AuZr on amorphous HfO2 by ML-r2SCAN (remark: a learned potential made the glass) → unrelaxed Wad 3.03 J m⁻²
HfO2 [P2_1/c], Si atom occupying a Hf lattice site by ML-PBE0 (remark: further charges may be stable) → trap level Et − Ev (0/−1) 4.94 eV